Estimated by a model fitted to DFT

Formula; Symmetry; System; Method; Association energy for Sc_Hf(-1) + Fe_i(0) → Sc_Hf–Fe_i(-1) [eV]
HfO2; Pca21; substitutional Sc on the Hf site immediately neighbouring an interstitial Fe atom; estimated HSE06; 0.19